Surrogate-model predictions

When N_O-Sn_Hf in m-HfO2 is calculated with estimated DFT-HSE06, the E_bind for (N_O–Sn_Hf)[4+] from N_O[4+] + Sn_Hf[0] (positive = bound) is 0.36 eV.

When Bi on C's site next to a vacancy of C in 3C-SiC (F-43m) is calculated with ML-estimated DFT-HSE06 (remark: shallow levels aren't counted), the (+/0) defect level above the top of the valence band is 1.77 eV.

We ran ML-estimated DFT-HSE06 on Br_O-In_Al in α-Al2O3 (R-3c) (remark: shallow levels aren't counted) and found that its (3+/2+) defect level above the top of the valence band is 0.12 eV.

When Nb_Si-Zn_Si in quartz (SiO2) (P3221) is calculated with ML-estimated DFT-HSE06, the E_bind for (Nb_Si–Zn_Si)[3-] from Nb_Si[-] + Zn_Si[2-] (positive = bound) is -1.27 eV.